Machine-learning estimates (not calculations).

Sc3LaSr12As12 (No. 185) by ML-r²SCAN+rVV10 => c_V(298 K) 0.30 kJ/(kg K)
ZnNa2Br4 (No. 62) by ML-r²SCAN+rVV10 => c_V(298 K) 0.39 kJ/(kg K)
Sr3Ba2SiSeS6 (No. 15) by ML-r²SCAN+rVV10 => c_V(298 K) 0.36 kJ/(kg K)
Sn2ZrN2O9 (No. 1) by ML-r2SCAN => c_V(298 K) 0.49 kJ/(kg K)